Approximate values from a learned model for known or invented materials (not calculations).

niobium metal, dilute limit of Ge doping / ML-r2SCAN meta-GGA / solution energy referenced to the solute's elemental chemical potential -1.02 eV
rhombohedral SnSc2MnS6 (R3, #146) / ML-r2SCAN+U (remark: without LO-TO splitting) / highest Γ-point phonon frequency 337 cm^-1
BePd on a Si(001) substrate, with interfacial As / ML-r2SCAN with HSE06 band edges (remark: this method failed a lab check) / n-type barrier height 0.41 eV
tetragonal Ca4As2O (I4/mmm, #139), neutral Ca vacancy defect (VCa), Ca-rich growth conditions / ML-r2SCAN meta-GGA / ΔEf 3.99 eV
amorphous Cu85Zr11Fe4 oxynitride with 50% N / ML-r2SCAN+rVV10 (remark: a learned potential made the glass) / formation energy E_f -0.61 eV/atom
tetragonal In2ZnBa6 (P42/mnm, #136) / ML-r2SCAN meta-GGA / Drude plasma frequency 1.51 eV
monolayer antimonene on a VN(100) electrode / ML-r2SCAN+rVV10 / Wad (unrelaxed) 0.56 J/m²
trigonal Sc39N34 (P-3m1, #164) / ML-r2SCAN meta-GGA / ΔEf -2.05 eV/atom
tetragonal HgLi2SiSe4 (I-4, #82) / ML-HSE06 hybrid DFT / predicted band gap 2.76 eV
VPd2 on O-terminated diamond(001) / ML-r2SCAN with HSE06 band edges (remark: this method failed a lab check) / n-type barrier height 3.06 eV
tetragonal IrNiHf4 (I422, #97) / ML-r2SCAN meta-GGA / Drude plasma frequency 2.72 eV
rhombohedral Sm16Te3Se3S6O2 (R-3m, #166) / ML-r2SCAN meta-GGA / bulk modulus B 83 GPa
HfS2 (P63/mmc), Al on Hf's site / ML-HSE06 hybrid DFT (remark: further charges may be stable) / acceptor level (0/-1) above Ev 0.30 eV
Si3Au2C21F46 (P1) / ML-r2SCAN meta-GGA / low-frequency dielectric constant 3.62
monoclinic InAl3MgKP5 (Pc, #7), P-on-In antisite (PIn), in the growth regime where the defect forms most readily / ML-r2SCAN with HSE06 band edges (remark: further charges may be stable) / formation energy for EF in the middle of the band gap 1.80 eV
amorphous gallium niobium calcium oxide (Nb/(Ga+Nb+Ca) = 0.2, Ca/(Ga+Nb+Ca) = 0.19) / ML-r2SCAN meta-GGA (remark: a learned potential made the glass) / ε(0) 13.4